## amorphous (SnO$_2$)$_{0.696}$(ZnO)$_{0.217}$(Ga$_2$O$_3$)$_{0.043}$(In$_2$O$_3$)$_{0.043}$
ML-r2SCAN+rVV10 results
remark: a learned potential made the glass
mass density (ρ): 6.41 g/cm^3

## Al$_2$Gd$_2$O$_7$Sr (space group #136)
ML-HSE06 hybrid DFT results
high-frequency relative permittivity: 3.81

## amorphous Pt61Zr23Si16 oxide
ML-r2SCAN+rVV10 results
remark: a learned potential made the glass
mass density (ρ): 6.48 g/cm^3

## Ge$_2$H$_6$N$_4$P$_2$(110) surface (space group #15)
ML-r2SCAN+rVV10 results
surface energy: 0.24 J m⁻²

## alpha-magnesium nitride, N vacancy defect
ML-DD-RSH-CAM results
remark: further charges may be stable
(0/+1) charge transition level above the VBM: 3.29 eV

## Zn$_3$(BO$_3$)$_2$ (zinc orthoborate) (space group #161), Zn vacancy defect
ML-HSE06 hybrid DFT results
remark: further charges may be stable
(-1/0) charge transition level above the VBM: 1.09 eV

## rhombohedral KLaO$_2$(10$\bar{1}$4)/cubic Si(110)
ML-r2SCAN+rVV10 with HSE06 band edges results
VBM of KLaO$_2$ relative to Si: -2.00 eV

## cubic CdSe(110) contacted by cubic Pd(110)
ML-r2SCAN+rVV10 with HSE06 band edges results
remark: this method failed a lab check
n-SBH: 0.04 eV

## Mo$_7$Se$_{16}$W (space group #8)
ML-r2SCAN+rVV10 results
modulus of rigidity (G): 33.5 GPa

## amorphous ZrO$_2$ with a crystalline Ta$_3$V metal gate, interfacial oxygen 4.5 nm⁻²
ML-r2SCAN meta-GGA results
remark: a learned potential made the glass
work of adhesion W$_{ad}$ for rigid separation: 3.37 J m⁻²

## Bi-doped Rh at 600 K
ML-r2SCAN meta-GGA results
grain-boundary segregation free energy ΔG$_{seg}$: -0.94 eV

## Au (gold) (space group #194), isolated Hf solute atom
ML-r2SCAN meta-GGA results
E$_{sol}$ relative to the pure solute element: -1.64 eV

## BiTaO4 (space group Pnna), interstitial Li
an ML model of the study of a defect (r2SCAN, against HSE06's band edges) results
remark: further charges may be stable
mid-gap defect formation energy in the most favourable chemical-potential limit: 0.12 eV

## orthorhombic Sr$_3$GeO(100)/cubic CdS(100)
ML-r2SCAN+rVV10 with HSE06 band edges results
VBM of Sr$_3$GeO relative to CdS: 2.19 eV

## B$_2$Ni$_2$O$_5$ (space group #2)
ML-r2SCAN meta-GGA results
static dielectric constant ε$_0$: 7.5

## amorphous Al59Se41 oxynitride with 14% N
an ML model of a learned potential results
mass density (ρ): 3.48 g/cm^3

## amorphous Ge$_{75}$Sb$_6$S$_{19}$
ML-r2SCAN+D3 results
remark: a learned potential made the glass
formation energy: -0.04 eV atom⁻¹

## orthorhombic Ag$_2$O$_3$(110)/tetragonal HfGeO$_4$(001) interface
ML-r2SCAN+rVV10 results
remark: this method failed a lab check
ideal work of separation (W$_{sep}$): 1.31 J m⁻²

## Pd$_3$S$_4$ (space group #166), Pd_S + S_Pd antisite pair, charge: 0
ML-r2SCAN+rVV10 results
total energy change on exchanging the positions of two nearby atoms: 2.11 eV

## In$_{0.0625}$Ga$_{0.9375}$As/Al$_{0.0625}$Ga$_{0.9375}$As heterojunction grown on GaAs(110)
ML-HSE06 + spin-orbit coupling results
remark: this method failed a lab check
CBM of Al$_{0.0625}$Ga$_{0.9375}$As relative to In$_{0.0625}$Ga$_{0.9375}$As: 0.10 eV

## Al$_3$B$_3$Hf$_6$N$_4$Sc$_8$ (space group #119)
ML-r2SCAN meta-GGA results
ρ(300 K): 74 uOhm cm

## amorphous La62As25Sc13 oxide
an ML model of a learned potential results
mass density (ρ): 5.40 g/cm^3

## Dy$_3$Fe$_3$Ga$_2$(11$\bar{2}$0) surface (space group #189)
ML-r2SCAN meta-GGA results
surface energy: 1.29 J m⁻²

## amorphous Ge$_{37}$Te$_8$Se$_{55}$
ML-r2SCAN+D3 results
remark: a learned potential made the glass
predicted E$_g$ (without band tails): 1.46 eV